Surrogate-model predictions

According to ML-estimated r2SCAN+rVV10, ScSe (100) grown on KHgF3 (110) (remark: this method failed a lab check: work of separation) has a work per unit area to separate the interface into two free surfaces of 3.06 J m-2.
At the ML-estimated r2SCAN+rVV10 level, Pnma TiSi(001) on P-62m CaAgAs(10-10) (remark: this method failed a lab check: work of separation) shows a work per unit area to separate the interface into two free surfaces of 1.85 J m-2.